compound & symmetry & method & largest principal plasma frequency [eV] \\
\hline
monoclinic Ca3Ag2Al4 & C2/m, No. 12 & ML-r2SCAN meta-GGA & 4.15 \\
monoclinic La4Sc17Al17 & Cm, No. 8 & ML-r2SCAN meta-GGA & 1.72 \\
orthorhombic BaLaPtGa & Amm2, No. 38 & ML-r2SCAN meta-GGA & 3.37 \\
KCdAs & P63/mmc & ML-r2SCAN+rVV10 & 0.87 \\
tetragonal Mn9Ga7 & P4mm, No. 99 & ML-r2SCAN meta-GGA & 3.09 \\
BaSn2 & R-3m & ML-r2SCAN meta-GGA & 1.19 \\
monoclinic MoCrAl3Si & P2/c, No. 13 & ML-r2SCAN meta-GGA & 2.62 \\
Ca4Ga4Cu5 & Immm & ML-r2SCAN meta-GGA & 5.09 \\
Mg2Ga3Si4Ni3 & P63/mmc & ML-r2SCAN meta-GGA & 5.28 \\
monoclinic La7Cu2PtRh10Au2 & P21/m, No. 11 & ML-r2SCAN meta-GGA & 2.97 \\
tetragonal TaMnFe2 & P4/mmm, No. 123 & ML-r2SCAN meta-GGA & 3.71 \\
orthorhombic Sr2ZnGa3 & Fmmm, No. 69 & ML-r2SCAN meta-GGA & 4.43 \\